Calculated results with some random noise added

Formula, Space group, System, Functional, Remark, Result
TaC, -, "vacancy-assisted Pt on Ta sites (with V_Ta), rock-salt", approximate r2SCAN, "The search reached its limit of time before it had tried every likely hop, so a lower path is likelier than usual; The lowest form has the vacancy as far from the guest as the definition allows, so they may repel, and be kept together only by the definition", long-range migration barrier (in all three dimensions) 3.83 eV
4H-SiC, P63mc, complex of one O atom in place of a host C atom and Sc at a site normally held by Si at nearest-neighbour separation, approximate HSE06, -, location of ε(+1/0) above the valence band edge 2.36 eV
monoclinic ZrO2, P21/c, Ga on Zr's site next to Sc on Zr's site, approximate HSE06, -, binding energy at E_F = mid-gap 0.27 eV
beta-Ga2O3, C2/m, V_Ga-H_i complex, approximate HSE06, the host may rearrange around v_Ga–H_i(+1); v_Ga–H_i can rearrange into a lower defect; v_Ga can rearrange into a lower defect, binding energy for v_Ga(0) + H_i(+1) → v_Ga–H_i(+1) 1.77 eV
HfZrO4, Pc, "complex of a Ta atom occupying a Hf site and substitutional Y on the Zr sublattice, an ordered alloy", approximate HSE06, -, binding energy (attraction positive) for Ta_Hf(+1) + Y_Zr(0) → Ta_Hf–Y_Zr(+1) 0.29 eV
orthorhombic Si2N2O, -, substitutional P on the Si site directly beside the P-on-Si substitution, approximate HSE06, -, binding energy in the neutral charge state 3.25 eV
monoclinic HfO2, -, C_O-Li_i complex, approximate HSE06, the host may rearrange around C_O–Li_i(+7); C_O–Li_i(+7) may not be converged; C_O–Li_i(+5) may not be converged, +7/+5 ionization level above the VBM 1.77 eV
rutile GeO2, -, interstitial H next to interstitial H, approximate HSE06, -, binding energy for E_F pinned at the valence band's top -0.21 eV
alpha-Al2O3, R-3c, C on Al's site next to C on O's site, approximate HSE06, C_Al–C_O(+5) may not be converged; the host may rearrange around C_Al–C_O(+4); the host may rearrange around C_Al–C_O(+5); a level of C_Al–C_O may be missing, E(+5/+4) − E_VBM 1.55 eV
InGaZnO4, P2/m, "one W atom in place of a host In atom and a single Sn atom replacing Ga on neighbouring sites, an ordered alloy", approximate HSE06, Sn_Ga–W_In(+2) can rearrange into a lower defect, binding energy evaluated at the conduction band's bottom -0.48 eV
silicon, -, bismuth in place of one silicon atom paired with a silicon atom at an interstitial site, approximate HSE06, -, ε(0/-1) − E_V 0.38 eV
ZrSiO4, I41/amd, N substituting for O, approximate HSE06, N_O(+5) can rearrange into a lower defect; N_O(+5) may not be converged; the host may rearrange around N_O(+4); the host may rearrange around N_O(+5), ε(+5/+4) referenced to the valence band edge 0.89 eV
HfSiO4, I41/amd, fluorine in place of one oxygen atom paired with substitutional nitrogen on the oxygen sublattice, approximate HSE06, the host may rearrange around F_O–N_O(-2), ε(0/-2) measured down from the conduction band edge 1.29 eV
hexagonal GaN, -, C_N-F_N complex, approximate HSE06, -, neutral-state association energy 2.02 eV
zinc-blende ZnSe, -, "extra, interstitial hydrogen atom beside nitrogen at a selenium site", approximate HSE06, -, reaction energy gain for N_Se(-1) + H_i(+1) → N_Se–H_i(0) 2.23 eV
Y3Al5O12, Ia-3d, "Au interstitial, q = -1, garnet", approximate r2SCAN, "r2SCAN's barrier changed by +0.37 eV from the smaller supercell to the larger, so it may not be converged in the cell's size; In r2SCAN a form with the displaced host atom further from the guest, or the host further rearranged, lies up to 0.9 eV below the lowest compact form", kinetic barrier to long-range diffusion (in all three dimensions) 1.39 eV
diamond, -, N substituting for C beside Al substituting for C, approximate HSE06, -, association energy for Al_C(-1) + N_C(0) → Al_C–N_C(-1) 1.75 eV
beta-Si3N4, -, single C atom replacing Si immediately neighbouring C at a site normally held by Si, approximate HSE06, -, ε(+1/0) above the valence band maximum 1.32 eV
bulk 2H-WS2, -, nearest-neighbour pair of substitutional C on the S site and Re at a site normally held by W, approximate HSE06, at or just beyond a band edge in HSE06, ε(+1/0) measured down from the conduction band edge 0.9 eV
diamond-cubic Ge, -, nearest-neighbor pair of tin on the germanium site and a sulfur atom occupying a germanium site, approximate HSE06, -, stabilization energy of the pair in S_Ge(+1) + Sn_Ge(0) → S_Ge–Sn_Ge(+1) -0.05 eV
wurtzite AlN, -, substitutional O on the N site next to substitutional O on the N site, approximate HSE06, -, "complex binding energy, O_N(-1) + O_N(+1) → O_N–O_N(0) 1.09 eV"
cubic Sc2O3, -, Zr substituting for Sc as a nearest neighbour of a vacancy left by a missing O atom, approximate HSE06, at or just beyond a band edge in HSE06, transition level above valence band (-2/-3) 5.95 eV
fcc Ag, -, interstitial O atom, approximate r2SCAN, -, hopping barrier for long-range diffusion (in all three dimensions) 0.46 eV
SiO2, P3221, "interstitial iron diffusion, α-quartz, charge +2, unpaired electrons: 4", approximate r2SCAN, -, migration barrier (along [0 0 1]) 0.37 eV
bixbyite In2O3, -, interstitial La atom in the +3 charge state, approximate HSE06, -, kinetic barrier to long-range diffusion (in all three dimensions) 2.71 eV
tetragonal SnO, -, F atom occupying an O site next to a H atom at an interstitial site, approximate HSE06, -, binding energy (positive if they attract) (F_O(+1) + H_i(+1) + 2 e⁻ → F_O–H_i(0)) 1.02 eV
ZnO, -, "+1 state of interstitial Au atoms, wurtzite", approximate r2SCAN, -, diffusion barrier (in all three dimensions) 1.22 eV
SrTiO3, I4/mcm, "interstitial Si atom [+4], tetragonal", approximate r2SCAN, -, kinetic barrier to long-range diffusion (in all three dimensions) 0.86 eV
hexagonal BN, -, H_i interstitial beside a Si_B substitution, approximate HSE06, -, binding energy (positive if they attract) (Fermi level at mid-gap) 2.3 eV
WC-type TaN, -, As substituting N and migrating via a N vacancy, approximate r2SCAN, -, kinetic barrier to long-range diffusion (within the (0 0 1) plane) 5.52 eV
SiGe, F-43m, "interstitial Cr atom in charge state +1, ordered zinc-blende, unpaired electrons: 5", approximate r2SCAN, -, migration barrier (in all three dimensions) 0.73 eV
MoS2, -, "interstitial Zn in the 0 charge state, bulk 2H", approximate HSE06, -, migration barrier (within the (0 0 1) plane) 1.49 eV